Output of a DFT surrogate for real and hypothetical materials (not first-principles results).

ML-DFT-r2SCAN gives Mo5RuCo4 in P4/mmm a R at λ = 450 nm of 61.7 %.

ML-DFT-r2SCAN predicts that AlAu₂ in No. 140 has a R at λ = 450 nm of 63.3 %.

ML-DFT-r2SCAN gives Ir₂RhV₃ in No. 123 a R at λ = 450 nm of 63.4 %.

ML-r²SCAN+rVV10 predicts that ZrYLa₂Ge₄ in No. 10 has a R at λ = 450 nm of 41.8 %.